formula & space group & functional & result \\
\hline
H1 Li1 O4 Si1 Sr1 & P21 & ML-r²SCAN & elastic constant C11 141 GPa \\
Cr1 Cs5 Na1 O14 S4 W4 & P-1 & ML-r2SCAN+U & atomic volume 22.9 Å3/atom \\